# Values estimated by a neural network for known or invented materials (not first-principles results)

When cubic Fr2TlLuF6 in Fm-3m, No. 225 is calculated with ML-r2SCAN (remark: without LO-TO splitting), the highest phonon wavenumber at q = 0 (without LO–TO splitting) is 458 cm^-1.

We ran ML-r2SCAN on rhombohedral Ba3Tm4O9 in R32, No. 155 (remark: without LO-TO splitting) and found that its highest phonon wavenumber at q = 0 (without LO–TO splitting) is 696 cm^-1.

We ran ML-r2SCAN on monoclinic La3PO3 in C2/m, No. 12 (remark: without LO-TO splitting) and found that its highest phonon wavenumber at q = 0 (without LO–TO splitting) is 504 cm^-1.

We ran ML-r2SCAN on rhombohedral ferric fluoride in R-3c, No. 167 (remark: without LO-TO splitting) and found that its highest phonon wavenumber at q = 0 (without LO–TO splitting) is 611 cm^-1.

We ran ML-r2SCAN on CsZn4(BO3)3 in P2/c (remark: without LO-TO splitting) and found that its highest phonon wavenumber at q = 0 (without LO–TO splitting) is 1405 cm^-1.

We ran ML-r2SCAN on Ba6PtAgAu in P-31c (remark: without LO-TO splitting) and found that its highest phonon wavenumber at q = 0 (without LO–TO splitting) is 114 cm^-1.

When Tl3VGe4Se6S2 in Pnma is calculated with ML-r2SCAN (remark: without LO-TO splitting), the highest phonon wavenumber at q = 0 (without LO–TO splitting) is 353 cm^-1.

When orthorhombic CsNbO(AsO4) in P212121, No. 19 is calculated with ML-r²SCAN+U (remark: without LO-TO splitting), the highest phonon wavenumber at q = 0 (without LO–TO splitting) is 963 cm^-1.

When triclinic Ca12FeSn3Ru3O25 in P1, No. 1 is calculated with ML-PBEsol+U (remark: without LO-TO splitting), the highest phonon wavenumber at q = 0 (without LO–TO splitting) is 688 cm^-1.

When monoclinic NaBiSiO5 in C2/c, No. 15 is calculated with ML-r2SCAN (remark: without LO-TO splitting), the highest phonon wavenumber at q = 0 (without LO–TO splitting) is 938 cm^-1.

When rhombohedral CsLiGa2H8 in R-3, No. 148 is calculated with ML-r2SCAN (remark: without LO-TO splitting), the highest phonon wavenumber at q = 0 (without LO–TO splitting) is 1868 cm^-1.

We ran ML-r2SCAN on tetragonal CuBi2O4 in P42/mbc, No. 135 (remark: without LO-TO splitting) and found that its highest phonon wavenumber at q = 0 (without LO–TO splitting) is 627 cm^-1.